Estimated by a model fitted to DFT

| Crystal | Theory | Remark | Result |
|---|---|---|---|
| W₂B(101) [I4/mcm]/LaS(100) [Fm-3m] | ML-predicted r2SCAN+rVV10 | - | work per unit area to separate the interface into two free surfaces 2.01 J m⁻² |
| P6/mmm FeSn(20-21) on R-3m MgB9N(01-15) | ML-predicted r2SCAN+rVV10 | this method failed a lab check: work of separation | work per unit area to separate the interface into two free surfaces 2.62 J m⁻² |
| I41md NbAs(001) on Im-3m V(110) | ML-predicted r2SCAN+rVV10 | - | work per unit area to separate the interface into two free surfaces 4.89 J m⁻² |
| I41/amd Sn(100) on P-3m1 SnS2(0001) | ML-predicted r2SCAN+rVV10 | this method failed a lab check: work of separation | work per unit area to separate the interface into two free surfaces 0.45 J m⁻² |
| Pm-3m HoTl(110) on F-43m GaN(110) | ML-predicted r2SCAN+rVV10 | this method failed a lab check: work of separation | work per unit area to separate the interface into two free surfaces 2.16 J m⁻² |
| Ti₂GaN(0001) [P6₃/mmc]/LaBr₃(10-10) [P6₃/m] | ML-predicted r2SCAN+rVV10 | this method failed a lab check: work of separation | work per unit area to separate the interface into two free surfaces 0.91 J m⁻² |
| CaAgP(10-10) [P-62m]/Mg₂Sn(111) [Fm-3m] | ML-predicted r2SCAN+rVV10 | - | work per unit area to separate the interface into two free surfaces 1.35 J m⁻² |
| Tc(10-10) [P6₃/mmc]/KSmS₂(0001) [R-3m] | ML-predicted r2SCAN+rVV10 | this method failed a lab check: work of separation | work per unit area to separate the interface into two free surfaces 0.45 J m⁻² |
| NbFeSb(100) [F-43m]/ZnRh₂O₄(100) [Fd-3m] | ML-predicted r2SCAN+rVV10 | - | work per unit area to separate the interface into two free surfaces 3.95 J m⁻² |
| K(110) [Im-3m]/LuMg(110) [Pm-3m] | ML-predicted r2SCAN+rVV10 | - | work per unit area to separate the interface into two free surfaces 0.71 J m⁻² |
| HfSiO₄(100) [I4₁/amd]/TiS₂(0001) [P-3m1] | ML-predicted r2SCAN+rVV10 | - | work per unit area to separate the interface into two free surfaces 0.33 J m⁻² |
| Y₄C₅(100) [Pbam]/Lu(10-11) [P6₃/mmc] | ML-predicted r2SCAN+rVV10 | - | work per unit area to separate the interface into two free surfaces 2.29 J m⁻² |
| NdGa₂(10-11) [P6/mmm]/NbIr(110) [P4/mmm] | ML-predicted r2SCAN+rVV10 | - | work per unit area to separate the interface into two free surfaces 3.67 J m⁻² |
| Au(100) [Fm-3m]/BAs(100) [F-43m] | ML-predicted r2SCAN+rVV10 | this method failed a lab check: work of separation | work per unit area to separate the interface into two free surfaces 2 J m⁻² |
| TiGe₂(111) [Fddd]/SrNb₂O₆(011) [P2₁/c] | ML-predicted r2SCAN+rVV10 | this method failed a lab check: work of separation | work per unit area to separate the interface into two free surfaces 0.72 J m⁻² |
| Fe₂B(001) [I4/mcm]/Ti₅Se₄(100) [I4/m] | ML-predicted r2SCAN+rVV10 | - | work per unit area to separate the interface into two free surfaces 2.11 J m⁻² |
| P63/mmc Ho(0001) on R-3m BaTiF6(11-20) | ML-predicted r2SCAN+rVV10 | this method failed a lab check: work of separation | work per unit area to separate the interface into two free surfaces 1.86 J m⁻² |
| BaMoO₄(001) [I4₁/a]/ZnS(10-10) [P6₃mc] | ML-predicted r2SCAN+rVV10 | - | work per unit area to separate the interface into two free surfaces 0.57 J m⁻² |
| TaN(10-11) [P-62m]/InTaO₄(110) [P2/c] | ML-predicted r2SCAN+rVV10 | this method failed a lab check: work of separation | work per unit area to separate the interface into two free surfaces 2.17 J m⁻² |
| PtP₂(100) [Pa-3]/KNbO₃(100) [Amm2] | ML-predicted r2SCAN+rVV10 | - | work per unit area to separate the interface into two free surfaces 0.43 J m⁻² |
| PdCoO₂(01-12) [R-3m]/BiVO₄(001) [Pbcn] | ML-predicted r2SCAN+rVV10 | this method failed a lab check: work of separation | work per unit area to separate the interface into two free surfaces 0.99 J m⁻² |
| MgBr₂(0001) [P-3m1]/Bi₂O₂Te(112) [I4/mmm] | ML-predicted r2SCAN+rVV10 | - | work per unit area to separate the interface into two free surfaces 0.23 J m⁻² |
| Ni₂Si(001) [Pnma]/MgCu₂(100) [Fd-3m] | ML-predicted r2SCAN+rVV10 | - | work per unit area to separate the interface into two free surfaces 3.34 J m⁻² |
| Ag₃Sn(100) [Pmmn]/B₆As(0001) [R-3m] | ML-predicted r2SCAN+rVV10 | this method failed a lab check: work of separation | work per unit area to separate the interface into two free surfaces 2.48 J m⁻² |
| PrAlO₃(11-20) [R-3c]/TiO₂(101) [I4₁/amd] | ML-predicted r2SCAN+rVV10 | - | work per unit area to separate the interface into two free surfaces 1.67 J m⁻² |
| Fm-3m Co(111) on P-3m1 MgCl2(0001) | ML-predicted r2SCAN+rVV10 | this method failed a lab check: work of separation | work per unit area to separate the interface into two free surfaces 0.32 J m⁻² |
| CaSb₂O₆(10-11) [P-31m]/MgGeAs₂(110) [I-42d] | ML-predicted r2SCAN+rVV10 | - | work per unit area to separate the interface into two free surfaces 1.09 J m⁻² |
| Zn(0001) bonded to VN(110) (rock salt type) | ML-predicted r2SCAN+rVV10 | this method has passed no lab check, and failed one on pairs that react | reversible work per unit area to separate the interface into two free surfaces 2.11 J m⁻² |
| SmRh(100) [Pm-3m]/MgSc₂S₄(100) [Fd-3m] | ML-predicted r2SCAN+rVV10 | this method failed a lab check: work of separation | work per unit area to separate the interface into two free surfaces 2.01 J m⁻² |
| Cu₂CdSnTe₄(001) [I-42m]/OsAs₂(101) [Pnnm] | ML-predicted r2SCAN+rVV10 | - | work per unit area to separate the interface into two free surfaces 1.31 J m⁻² |
| ZrS(001) [P4/nmm]/PtSi(011) [Pnma] | ML-predicted r2SCAN+rVV10 | - | work per unit area to separate the interface into two free surfaces 1.09 J m⁻² |
| TaB(111) [Cmcm]/SrO(100) [Fm-3m] | ML-predicted r2SCAN+rVV10 | this method failed a lab check: work of separation | work per unit area to separate the interface into two free surfaces 1.39 J m⁻² |